{"formula": "monoclinic Cr2Ni6Ti3Zn9", "sg": "No. 6", "xc": "ML-r²SCAN", "remark": "probably metallic, and in good metals electrons carry most of the heat", "κ_min [W/m-K]": 1.07}